Neural-network predictions for possibly hypothetical materials.

With ML-r2SCAN, we obtain for Sn/Mn site exchange in tetragonal Mn5Sn3 [#140] (charge: 0) an energy required to interchange two atoms on nearby lattice sites of 1.11 eV.
Calculations on La/Mg site exchange in rhombohedral Sr2Ca4La14YMg7 [#166] (charge: 0) with ML-r2SCAN yield an energy required to interchange two atoms on nearby lattice sites of 0.41 eV.
With ML-r2SCAN, we obtain for Cd/Rh site exchange in orthorhombic CdRhO3 [#63] (charge: 0) an energy required to interchange two atoms on nearby lattice sites of 2.64 eV.
Calculations on Pt/Pd site exchange in tetragonal NiPd6Pt [#123] (charge: 0) with ML-r2SCAN yield an energy required to interchange two atoms on nearby lattice sites of -0.01 eV.
With ML-r2SCAN, we obtain for Ca/Sr site exchange in monoclinic Sr4CaMg3Si8O24 [#15] (charge: 0) an energy required to interchange two atoms on nearby lattice sites of 0.27 eV.
With ML-r2SCAN, we obtain for Ag/Sn site exchange in orthorhombic Ag3Sn6As [#26] (charge: 0) an energy required to interchange two atoms on nearby lattice sites of 0.34 eV.
Calculations on Sb/Mg site exchange in rhombohedral Sb2Mg2Te5 [#160] (charge: 0) with ML-r2SCAN+rVV10 yield an energy required to interchange two atoms on nearby lattice sites of 0.10 eV.
Calculations on Ba and Ag on each other's sites in BaAg5Ga7 [I4mm] (charge: 0) with ML-r2SCAN yield an energy required to interchange two atoms on nearby lattice sites of 2.19 eV.
Calculations on Sr/Zn site exchange in orthorhombic SrZn3O4 [#31] (charge: 0) with ML-r2SCAN yield an energy required to interchange two atoms on nearby lattice sites of 1.26 eV.
Calculations on Fe/Bi site exchange in rhombohedral Sr6BiFe(BO3)6 [#148] (charge: 0) with ML-r2SCAN yield an energy required to interchange two atoms on nearby lattice sites of 1.30 eV.
Calculations on V/Zn site exchange in α-trizinc divanadate (charge: 0) with ML-r2SCAN yield an energy required to interchange two atoms on nearby lattice sites of 2.89 eV.
Calculations on Sr/Ta site exchange in cubic SrTa3C4 [#221] (charge: 0) with ML-r2SCAN yield an energy required to interchange two atoms on nearby lattice sites of 3.84 eV.
Calculations on Mg and Ti on each other's sites in Ti3Mg [P63/mmc] (charge: 0) with ML-r2SCAN yield an energy required to interchange two atoms on nearby lattice sites of 0.52 eV.
With ML-r2SCAN, we obtain for P/Pt site exchange in orthorhombic PPtSb [#62] (charge: 0) an energy required to interchange two atoms on nearby lattice sites of 2.98 eV.
With ML-r2SCAN, we obtain for Cu/Si site exchange in orthorhombic Al2CuSi4 [#63] (charge: 0) an energy required to interchange two atoms on nearby lattice sites of 0.79 eV.
With ML-r2SCAN+rVV10, we obtain for Bi/Pr site exchange in orthorhombic PrBi2 [#63] (charge: 0) an energy required to interchange two atoms on nearby lattice sites of 2.79 eV.